Output of a DFT surrogate for materials that may not exist (not first-principles results):

We ran ML-DFT (r2SCAN) on a single Ca ↔ Mg site swap in orthorhombic Ca2MgO3 (Immm) (charge: 0) and found that its formation energy of a close antisite pair is 0.10 eV.
We ran ML-DFT (r2SCAN) on a single Ni ↔ In site swap in tetragonal NbNi6In (P4/mmm) (charge: 0) and found that its formation energy of a close antisite pair is 0.97 eV.
When a single Ir ↔ Na site swap in tetragonal Na2IrUF8 (I-4m2) (charge: 0) is calculated with ML-r2SCAN+U, the formation energy of a close antisite pair is 2.02 eV.
When a single Sr ↔ Ni site swap in monoclinic Sr2NiO3 (C2/c) (charge: 0) is calculated with ML-r2SCAN+U, the formation energy of a close antisite pair is 3.36 eV.
When a single Al ↔ Pd site swap in orthorhombic Pd5Al3 (Pbam) (charge: 0) is calculated with ML-DFT (r2SCAN), the formation energy of a close antisite pair is 1.25 eV.
When a single Sb ↔ W site swap in monoclinic WSb2O6 (C2/c) (charge: 0) is calculated with ML-r2SCAN+U, the formation energy of a close antisite pair is 2.15 eV.
When a single P ↔ Cu site swap in rhombohedral Li3Cu7P4 (R3m) (charge: 0) is calculated with ML-DFT (r2SCAN), the formation energy of a close antisite pair is 1.86 eV.
We ran ML-DFT (r2SCAN) on a single As ↔ S site swap in monoclinic Ta3AsS2O16 (Cm) (charge: 0) and found that its formation energy of a close antisite pair is 1.15 eV.
When a single Se ↔ Ga site swap in orthorhombic Ga2SeS2 (Imm2) (charge: 0) is calculated with ML-DFT (r2SCAN), the formation energy of a close antisite pair is 3.66 eV.
We ran ML-DFT (r2SCAN) on Cu and V on each other's sites in Cu3V2O8 (P-1) (charge: 0) and found that its formation energy of a close antisite pair is 2.80 eV.
When a single Sm ↔ Ni site swap in hexagonal SmNiGa (P-62m) (charge: 0) is calculated with ML-DFT (r2SCAN), the formation energy of a close antisite pair is 2.66 eV.
When a single Co ↔ Pt site swap in orthorhombic Co3PdPt4 (Cmmm) (charge: 0) is calculated with ML-DFT (r2SCAN), the formation energy of a close antisite pair is 0.26 eV.